These calculated values have been blurred a little, so none is exact

According to approximate HSE06, lanthanum at a hafnium site beside carbon substituting for oxygen in m-HfO2 has a binding energy (positive if they attract) (between neutral defects) of 3.42 eV.
At the approximate r2SCAN level, interstitial Mo diffusion in Si (Fd-3m) (diamond-cubic, charge 0) (remark: At the highest saddle the closed shell isn't the lowest electronic state; If the spin changes on the way, to 2 unpaired electrons, the barrier in r2SCAN could be as low as 2.26 eV; If the spin changes on the way, to 2 unpaired electrons, the barrier in HSE06 could be as low as 2.20 eV; If the spin changes on the way, to 4 unpaired electrons, the barrier in r2SCAN in the smaller cell could be as low as 2.32 eV) shows a migration enthalpy (in all three dimensions) of 3.26 eV.